According to ML-HSEsol, PbSc₃Cd₈Te₁₂ (space group P1, triclinic) has an enthalpy of formation of -0.71 eV atom⁻¹. At the ML-r2SCAN+rVV10 with HSE06 band edges level, a lanthanum(001) coating on titanium dioxide (001) (brookite type) shows an Ec − EF at the interface of 0.21 eV.